Surrogate-model predictions

crystal, functional, remark, result
cubic MgAu(110)/orthorhombic Nb₅B₆(010) junction, estimated r²SCAN+rVV10, -, ideal work of separation (W_sep) 3 J/m2
body-centered cubic Mo(110)/B35 CoSn(0001) junction, estimated r²SCAN+rVV10, -, ideal work of separation (W_sep) 4.9 J/m2
orthorhombic Nb₂C(100)/hexagonal Hf(101̄1) junction, estimated r²SCAN+rVV10, -, ideal work of separation (W_sep) 4.5 J/m2
tetragonal Hf₂Si(001)/orthorhombic BaCl₂(100) junction, estimated r²SCAN+rVV10, this method failed a lab check: work of separation, ideal work of separation (W_sep) 0.9 J/m2
α-Ti₃AlC₂(0001)/cubic LaB₆(111) junction, estimated r²SCAN+rVV10, -, ideal work of separation (W_sep) 3.8 J/m2
cubic YPt₃(111)/tetragonal Nb₅Si₃(110) junction, estimated r²SCAN+rVV10, -, ideal work of separation (W_sep) 4 J/m2
CrSi2-type NbGe₂(0001)/rhombohedral MoS₂(0001) junction, estimated r²SCAN+rVV10, this method failed a lab check: work of separation, ideal work of separation (W_sep) 0.7 J/m2
interface between Pd(001) and SrSnO₃(001), estimated r²SCAN+rVV10, this method failed a lab check: a work of adhesion's change between two substrates, separation work 1.8 J/m2
hexagonal Sr(0001)/tetragonal MoO₂(101) junction, estimated r²SCAN+rVV10, -, ideal work of separation (W_sep) 2.7 J/m2
Pm-3m Cu3Au(100) on P-3m1 Ta2C(0001), estimated r²SCAN+rVV10, -, ideal work of separation (W_sep) 4.7 J/m2
cubic GaAs(100)/cubic GaP(110) junction, estimated r²SCAN+rVV10, -, ideal work of separation (W_sep) 1.5 J/m2
body-centered cubic Ta(100)/cubic LuRh₂(100) junction, estimated r²SCAN+rVV10, -, ideal work of separation (W_sep) 5.1 J/m2
interface between Fe(110) and rutile-structured TiO₂(100), estimated r²SCAN+rVV10, this method failed a lab check: a work of adhesion's change between two substrates, separation work 1.6 J/m2
hexagonal LaCu₂(101̄1)/cubic ScPt(110) junction, estimated r²SCAN+rVV10, -, ideal work of separation (W_sep) 2.2 J/m2
B2 ThTe(110)/trigonal Si₃N₄(101̄0) junction, estimated r²SCAN+rVV10, this method failed a lab check: work of separation, ideal work of separation (W_sep) 2.4 J/m2
trigonal HfTe₂(0001)/rhombohedral Sr₃P₂O₈(0001) junction, estimated r²SCAN+rVV10, this method failed a lab check: work of separation, ideal work of separation (W_sep) 0.3 J/m2
P63/mmc Ru(0001) on R-3m Ba3Nb2O8(0001), estimated r²SCAN+rVV10, this method failed a lab check: work of separation, ideal work of separation (W_sep) 0.5 J/m2
tetragonal HgCdTe₂(001) [zincblende (100)]/cubic Xe(100) junction, estimated r²SCAN+rVV10, -, ideal work of separation (W_sep) 0.1 J/m2
layered LiNbO₂(0001)/hexagonal ZnO(101̄0) junction, estimated r²SCAN+rVV10, -, ideal work of separation (W_sep) 1.5 J/m2
hexagonal K₃Bi(0001)/cubic GaSb(110) junction, estimated r²SCAN+rVV10, -, ideal work of separation (W_sep) 0.4 J/m2
orthorhombic Sr₃GeO(010)/tetragonal Ba₂HfS₄(001) junction, estimated r²SCAN+rVV10, -, ideal work of separation (W_sep) 1 J/m2
cubic Rb₂PtCl₆(111)/rhombohedral Sb₂TeSe₂(0001) junction, estimated r²SCAN+rVV10, -, ideal work of separation (W_sep) 0.3 J/m2
C11b TaNi₂(001)/trigonal Ti₆O(101̄0) junction, estimated r²SCAN+rVV10, -, ideal work of separation (W_sep) 4.7 J/m2
orthorhombic ZrSi(010)/cubic CdS(100) junction, estimated r²SCAN+rVV10, this method failed a lab check: work of separation, ideal work of separation (W_sep) 1.5 J/m2